Estimated by a model fitted to DFT

Compound	Theory	Remark	Result
P63/mmc Hf2S(0001) on Pm-3m TiRu(110)	ML-estimated r²SCAN+rVV10	-	separation work 4.38 J m⁻²
Fm-3m Cs2SnCl6(111) on Fm-3m MgS(100)	ML-estimated r²SCAN+rVV10	-	separation work 0.24 J m⁻²
orthorhombic CoGe2 (111) with a L21 Co2FeAl (100) overlayer	ML-estimated r²SCAN+rVV10	-	separation work 4.01 J m⁻²
P4/nmm ZrSiSe(001) on I4/mcm CuAl2(110)	ML-estimated r²SCAN+rVV10	-	separation work 0.6 J m⁻²
cubic GaAs (100) with a hexagonal YCu5 (10-10) overlayer	ML-estimated r²SCAN+rVV10	this method failed a lab check: work of separation	separation work 2.25 J m⁻²
half-Heusler TaRuSb (100) with a cubic TiN (100) overlayer	ML-estimated r²SCAN+rVV10	this method failed a lab check: work of separation	separation work 2.08 J m⁻²
Ni (001)–BaO (001) (rock salt type) interface	ML-estimated r²SCAN+rVV10	this method failed a lab check: a work of adhesion's change between two substrates	ideal work of separation (W_sep) 1.13 J m⁻²
Pnma SrNbO3(010) on Fm-3m AgCl(100)	ML-estimated r²SCAN+rVV10	this method failed a lab check: work of separation	separation work 1.2 J m⁻²